Estimated by a model fitted to DFT

orthorhombic SrRuO3 (010) deposited on tetragonal Ta2Se (001) by ML-r2SCAN+rVV10 → ideal work of separation 0.81 J/m^2
TiSi2 (111) (Fddd) deposited on TaN (11-20) (P-6m2) by ML-r2SCAN+rVV10 → ideal work of separation 3.01 J/m^2
trigonal ZrS2 (0001) deposited on tetragonal NaMgAs (001) by ML-r2SCAN+rVV10 → ideal work of separation 0.51 J/m^2
Pm-3m YbHg(110) on I-42d CuGaS2(110) by ML-r2SCAN+rVV10 (remark: this method failed a lab check: work of separation) → ideal work of separation 1.83 J/m^2
C2/c GdNbO4(010) on Fm-3m Ar(111) by ML-r2SCAN+rVV10 → ideal work of separation 0.14 J/m^2
cubic LuIr2 (111) deposited on tetragonal Sr3Ti2O7 (001) by ML-r2SCAN+rVV10 (remark: this method failed a lab check: work of separation) → ideal work of separation 1.49 J/m^2
Pd (111)/ThO2 (111) stack by ML-r2SCAN+rVV10 (remark: this method failed a lab check: a work of adhesion's change between two substrates) → ideal work of separation 1.31 J/m^2
hexagonal LiPd (0001) deposited on monoclinic LaNbO4 (110) by ML-r2SCAN+rVV10 (remark: this method failed a lab check: work of separation) → ideal work of separation 0.93 J/m^2
cubic TiN (100) deposited on cubic TiRu (111) by ML-r2SCAN+rVV10 → ideal work of separation 2.62 J/m^2
F-43m AlAs(111)A on P-421m BaS3(101) by ML-r2SCAN+rVV10 → ideal work of separation 0.71 J/m^2
hexagonal Nb5N6 (0001) deposited on cubic VRh3 (100) by ML-r2SCAN+rVV10 → ideal work of separation 2.73 J/m^2
orthorhombic YF3 (101) deposited on tetragonal SrZnF4 (112) by ML-r2SCAN+rVV10 → ideal work of separation 0.95 J/m^2
P63/mmc TaS2(0001) on R-3 La4Ti3O12(0001) by ML-r2SCAN+rVV10 (remark: this method failed a lab check: work of separation) → ideal work of separation 0.62 J/m^2
P63/mmc NiAs(10-10) on Fd-3m ZnRh2O4(110) by ML-r2SCAN+rVV10 (remark: this method failed a lab check: work of separation) → ideal work of separation 2.16 J/m^2
W (110) (Pm-3n) deposited on orthorhombic Si2N2O (110) by ML-r2SCAN+rVV10 (remark: this method failed a lab check: work of separation) → ideal work of separation 2.72 J/m^2
hexagonal MnSb (10-11) deposited on tetragonal CuAu (110) by ML-r2SCAN+rVV10 → ideal work of separation 2.16 J/m^2